Approximate values from a learned model for materials that may not exist

We ran ML-r²SCAN+rVV10 on K2CdGeTe4 (space group Fddd, no. 70) (temperature: 300) and found that its direction-averaged phonon thermal conductivity of the isotopically pure crystal at 300 K from the Boltzmann transport equation with r2SCAN is 0.38 W/(m K). We ran ML-r2SCAN on CuBTe2 (space group I-42d, no. 122) and found that its direction-averaged phonon thermal conductivity of the isotopically pure crystal at 300 K from the Boltzmann transport equation with r2SCAN is 11.6 W/(m K). When scandium zirconate (Sc4Zr3O12) (space group P-1, no. 2) is calculated with ML-r2SCAN, the direction-averaged phonon thermal conductivity of the isotopically pure crystal at 300 K from the Boltzmann transport equation with r2SCAN is 3.5 W/(m K). We ran ML-r²SCAN+rVV10 on Ag2SbAsSeSO2 (space group P21, no. 4) and found that its direction-averaged phonon thermal conductivity of the isotopically pure crystal at 300 K from the Boltzmann transport equation with r2SCAN is 0.56 W/(m K). When dilanthanum tritelluride (La2Te3) (space group Pnma, no. 62) (for T = 300 K) is calculated with ML-r2SCAN, the lattice contribution to thermal conductivity in the isotopically pure limit is 1.68 W/(m K). When SrMnO2 (space group P63mc, no. 186) (for T = 300 K) is calculated with ML-r²SCAN+U, the lattice contribution to thermal conductivity in the isotopically pure limit is 6.3 W/(m K). When Cu2FeSiSe4 (space group I-42m) (at 300 K) is calculated with ML-r2SCAN, the lattice contribution to thermal conductivity in the isotopically pure limit is 6.1 W/(m K). We ran ML-r²SCAN+rVV10 on Na3Li6Ga5Se6S4 (space group Pmmn, no. 59) and found that its direction-averaged phonon thermal conductivity of the isotopically pure crystal at 300 K from the Boltzmann transport equation with r2SCAN is 1.89 W/(m K).